A fitted model's guesses for materials that may not exist (not first-principles results):

bismuth titanium oxide (Bi2TiO5) [Cmc2_1], (021) face by ML-r²SCAN => ionization potential 6.45 eV
zinc zirconium telluride (ZnZr4Te3) [R-3m], (0001) face by ML-r²SCAN => specific surface energy 0.56 J/m²
barium silver tungsten oxide (BaAgW2O8) [P-1] by ML-r²SCAN => electron effective mass 4.3 m₀
SnLa8Te4PS6 [Cmmm] by ML-r2SCAN+rVV10 => estimated band gap Eg 0.00 eV